Cs3Sn9As9PbO41 (Pc) / ML-HSE06 / formation energy per atom: -1.47 eV/atom
C12Zn8Ag2N8O6 (C2/c) / ML-r2SCAN+rVV10 / formation energy per atom: -0.28 eV/atom